Crystal  Symmetry  Theory  Result
Hf3TaW6N9  Pmmn  ML-HSE06  predicted VBM–CBM gap 0.00 eV
Be1 Pt1 Sn4  No. 124  ML-r2SCAN  predicted VBM–CBM gap 0.00 eV
Na5Li3Br8  R-3m  ML-r2SCAN  static dielectric constant 9.7
Ga2 Ni2 Sr1 Ti1  No. 99  ML-r2SCAN  ω$_{p}$ 3.25 eV